Machine-learning estimates, not calculations

Formula, Case, Method, Remark, +2/0 level relative to the VBM [eV]
germanium, "extra, interstitial lithium atom paired with interstitial lithium", ML-HSE06, shallow levels aren't counted, 0.63